These calculated values have been blurred a little, so none is exact

silicon, Al on Si's site next to Te on Si's site by approximate HSE06 → defect-pair binding energy for Al_Si(-1) + Te_Si(+2) → Al_Si–Te_Si(+1) 1.29 eV
bixbyite Y2O3, nearest-neighbour configuration of Ge occupying one Y site and a single Ge atom replacing Y by approximate HSE06 → binding energy of the pair in charge state 0 0.81 eV
HfZrO4 [Pc], interstitial H atom and one Mg atom in place of a host Hf atom side by side, an ordered alloy by approximate HSE06 (remark: the host may rearrange around Mg_Hf–H_i(+1); the host may rearrange around Mg_Hf(0)) → binding energy (positive if they attract) (Mg_Hf(0) + H_i(+1) → Mg_Hf–H_i(+1)) 1.25 eV
wurtzite ZnO, Na on Zn's site next to Na on Zn's site by approximate HSE06 (remark: a level of Na_Zn may be missing) → energy gain upon Na_Zn(-1) + Na_Zn(-1) + h⁺ → Na_Zn–Na_Zn(-1) 0.62 eV
zinc-blende AlAs, H_i interstitial by approximate HSE06 → transition level for +1/-1 relative to the VBM 0.78 eV
bixbyite In2O3, N on O's site next to interstitial H by approximate HSE06 (remark: N_O–H_i(+6) is lower with its parts further apart; N_O–H_i(+6) may not be converged; the host may rearrange around N_O–H_i(+6); N_O(+5) may not be converged) → binding energy of the complex formed via N_O(+5) + H_i(+1) → N_O–H_i(+6) -1.66 eV
α-Al2O3 [R-3c], substitutional Ca on the Al sublattice next to interstitial Cu by approximate HSE06 (remark: the host may rearrange around Ca_Al–Cu_i(-2)) → position of the 0/-2 level above the VBM 7.46 eV
BN [F-43m], Au migration by the interstitial mechanism, zinc-blende, charge +1 by approximate r2SCAN → migration barrier (in all three dimensions) 3.63 eV